Estimates for ideal, clean interfaces

Formula  Method  Remark  Ideal work of separation (W_sep) [J m⁻²]
rhombohedral CaSnF6(01-12)/orthorhombic SrCaSn(001) junction  estimated r2SCAN+rVV10  -  1.8
cubic Nb3Sn(111)/hexagonal Sr3GaN3(0001) junction  estimated r2SCAN+rVV10  this method failed a lab check: work of separation  3.4
tetragonal TaAs(101)/cubic ZrO2(111) junction  estimated r2SCAN+rVV10  this method failed a lab check: work of separation  1.3
P4/nmm HfSiS(001) on I-43m Pd16S7(110)  estimated r2SCAN+rVV10  -  1.4